Machine-learning estimates, not calculations

Formula; Symmetry; System; Functional; Result
AlN; -; phosphorus on the nitrogen site neighboring tin on the aluminum site; ML-predicted HSE06; binding energy (positive if they attract) (P_N(0) + Sn_Al(+1) → P_N–Sn_Al(+1)) 0.29 eV
C; Fd-3m; B on C's site next to interstitial Ni; ML-predicted HSE06; binding energy (positive if they attract) (B_C(-1) + Ni_i(+1) → B_C–Ni_i(0)) 1.58 eV